A fitted model's guesses for possibly hypothetical materials (not calculations):

With ML-r2SCAN, we obtain for orthorhombic TiBi2O5 [#36] a piezoelectric coefficient d_33 maximized over crystal orientation of 27 pC/N. Calculations on Sr3Ga2Sn3S3O8 [P21212] with ML-r2SCAN yield a piezoelectric coefficient d_33 maximized over crystal orientation of 1 pC/N. Calculations on cubic ZnCa3S4 [#215] with ML-r2SCAN yield a piezoelectric coefficient d_33 maximized over crystal orientation of 23 pC/N. Calculations on tetragonal Cu2BiNaH8 [#97] with ML-r2SCAN and HSE06 yield a piezoelectric coefficient d_33 maximized over crystal orientation of 1 pC/N. Calculations on rhombohedral BiNb3As6O24 [#146] with ML-r2SCAN yield a piezoelectric coefficient d_33 maximized over crystal orientation of 5 pC/N. Calculations on trigonal AlInMgF6 [#149] with ML-r2SCAN yield a piezoelectric coefficient d_33 maximized over crystal orientation of 7 pC/N. Calculations on monoclinic GaInSe3S2 [#3] with ML-r2SCAN yield a piezoelectric coefficient d_33 maximized over crystal orientation of 9 pC/N. Calculations on orthorhombic C3ScO6 [#36] with ML-r2SCAN yield a piezoelectric coefficient d_33 maximized over crystal orientation of 4 pC/N. Calculations on monoclinic Al2Ra2Cl5F5 [#4] with ML-r2SCAN yield a piezoelectric coefficient d_33 maximized over crystal orientation of 7 pC/N. With ML-r2SCAN, we obtain for hexagonal chromium dinitride (CrN2) [#187] a piezoelectric coefficient d_33 maximized over crystal orientation of 3 pC/N. Calculations on NaPt2Se3 [P63mc] with ML-r2SCAN yield a piezoelectric coefficient d_33 maximized over crystal orientation of 5 pC/N. With ML-r2SCAN, we obtain for rhombohedral lithium nitrate (LiNO3) [#161] a piezoelectric coefficient d_33 maximized over crystal orientation of 14 pC/N. Calculations on orthorhombic Y2Ba2S5 [#26] with ML-r2SCAN+rVV10 and r2SCAN yield a piezoelectric coefficient d_33 maximized over crystal orientation of 4 pC/N. Calculations on cubic GeV4S8 with ML-r2SCAN+U and PBEsol+U yield a piezoelectric coefficient d_33 maximized over crystal orientation of 2 pC/N. Calculations on CdMg3(CO3)4 [R32] with ML-r2SCAN yield a piezoelectric coefficient d_33 maximized over crystal orientation of 2 pC/N. With ML-r2SCAN+rVV10 and r2SCAN, we obtain for monoclinic CdSr10BaAs2P6 [#4] a piezoelectric coefficient d_33 maximized over crystal orientation of 6 pC/N. Calculations on cubic Ga4P3As [#215] with ML-r2SCAN+rVV10 and r2SCAN yield a piezoelectric coefficient d_33 maximized over crystal orientation of 1 pC/N. With ML-r2SCAN+rVV10 and r2SCAN, we obtain for cubic Ga3InSb3As [#215] a piezoelectric coefficient d_33 maximized over crystal orientation of 3 pC/N. With ML-r2SCAN, we obtain for Ce2SnC3 [Cmc21] a piezoelectric coefficient d_33 maximized over crystal orientation of 10 pC/N. With ML-r2SCAN, we obtain for InFe3O6 [Cm] a piezoelectric coefficient d_33 maximized over crystal orientation of 14 pC/N. With ML-r2SCAN+rVV10 and r2SCAN, we obtain for rhombohedral tungsten sulfoselenide (WSeS) [#160] a piezoelectric coefficient d_33 maximized over crystal orientation of 3 pC/N. Calculations on Y12CoO20 [I23] with ML-r2SCAN+U and HSE06 yield a piezoelectric coefficient d_33 maximized over crystal orientation of 5 pC/N. With ML-r2SCAN+rVV10 and r2SCAN, we obtain for cubic Cd7HgS8 [#216] a piezoelectric coefficient d_33 maximized over crystal orientation of 10 pC/N. Calculations on orthorhombic Tb2La6S3O9 [#36] with ML-r2SCAN yield a piezoelectric coefficient d_33 maximized over crystal orientation of 5 pC/N. With ML-r2SCAN, we obtain for tetragonal TiNa2CaS4 [#121] a piezoelectric coefficient d_33 maximized over crystal orientation of 29 pC/N. Calculations on monoclinic HfCr2Ca3O9 [#5] with ML-r2SCAN+U and HSE06 yield a piezoelectric coefficient d_33 maximized over crystal orientation of 4 pC/N. With ML-r2SCAN+U and HSE06, we obtain for orthorhombic AlCoO3 [#33] a piezoelectric coefficient d_33 maximized over crystal orientation of 1 pC/N. Calculations on orthorhombic Sn3InMgKCs2 [#19] with ML-r2SCAN yield a piezoelectric coefficient d_33 maximized over crystal orientation of 4 pC/N. Calculations on monoclinic InHgAgTe3 [#8] with ML-r2SCAN+rVV10 and r2SCAN yield a piezoelectric coefficient d_33 maximized over crystal orientation of 4 pC/N. Calculations on K5SbOsS3O5 [P1] with ML-r2SCAN yield a piezoelectric coefficient d_33 maximized over crystal orientation of 10 pC/N. With ML-r2SCAN, we obtain for tetragonal Yb5Na2K3H40N20 [#112] a piezoelectric coefficient d_33 maximized over crystal orientation of 1 pC/N.